Predictions of a model fitted to DFT (not first-principles results)

[an ML model of a learned potential] amorphous Si38As23Se39: density ρ = 3.4 g/cc
[ML-DFT (PBEsol)] manganese rhodium germanide (Mn2RhGe3) (Cmmm, #65): ρ(300 K) = 36 micro-ohm cm
[ML-r2SCAN+rVV10] Si2CrS4 (P-1): effective hole mass = 2.3 m0
[ML-r2SCAN+rVV10] TiAl (101) on a SnO2 (110) substrate (remark: this method failed a lab check): ideal work of separation = 3.0 J/m^2
[ML-r2SCAN meta-GGA] titanium (P63/mmc, #194), isolated Ga solute atom: solution enthalpy referenced to the pure solute element = -1.1 eV
[an ML model of a dielectric-dependent hybrid + spin-orbit coupling] β-In0.25Ga1.75O3/β-Al1.5Ga0.5O3 on β-Al0.25In0.25Ga1.5O3(−201) (remark: this method failed a lab check): conduction band offset ΔEc (positive if lower in β-In0.25Ga1.75O3) = 1.2 eV
[ML-r2SCAN meta-GGA] amorphous SiO2/HfO2 with an oxide layer of 50% Tb and 50% W (remark: a learned potential made the glass; this method failed a lab check; the HfO2 is largely crystalline): ΔVth = -0.23 V
[ML-r2SCAN+rVV10] Co (0001) on a RuO2 (100) substrate (remark: this method failed a lab check): ideal work of separation = 2.7 J/m^2
[ML-r2SCAN meta-GGA] magnesium strontium platinum oxide (MgSrPtO3) (Imm2, #44): modulus of rigidity = 66 GPa
[ML-r2SCAN meta-GGA] Al4ZnGaSbO11 (C2/c, #15): me* = 0.4 m0
[ML-r2SCAN+rVV10] bilayer AgSnSbO3F(OH) (remark: this method failed a lab check): W_sep = 0.49 J/m^2
[ML-r2SCAN meta-GGA] SrYAlGaCu (P4/mbm, #127): ωp = 3.6 eV
[an ML model of a dielectric-dependent hybrid + spin-orbit coupling] interface of β-AlxIn1−xGaO3 (x = 0.75) with β-AlGaO3 on a (−201) β-Al0.5In0.25Ga1.25O3 substrate (remark: this method failed a lab check): conduction band offset ΔEc (positive if lower in β-Al0.75In0.25GaO3) = 0.3 eV
[ML-r2SCAN meta-GGA] SrMg3SiN4 (I41/a, #88), (001) surface: specific surface energy = 1.5 J/m^2
[ML-r2SCAN meta-GGA] Co84Cu4Ta12 amorphous alloy (remark: a learned potential made the glass; the modulus is about 15% above a fully relaxed glass's): Young's modulus = 163 GPa
[ML-r2SCAN+rVV10] a-SnO2–In2O3–ZnO–SiO2 (55.3 mol% SnO2, 17.6 mol% In2O3, 17.6 mol% ZnO, 9.4 mol% SiO2) (remark: a learned potential made the glass): formation energy = -1.8 eV per atom